According to ML-DFT-HSE06, Mg2BeCrN4 [I-42m, tetragonal] has an estimated band gap of 2.1 eV.